At the ML-r²SCAN level, Sc2Co3Mg3 (Pmmm) shows a ħω_p of 2.74 eV.